CsRbTa6Cd4O20 (space group C2/c) by ML-r²SCAN => average electron effective mass 0.74 m_0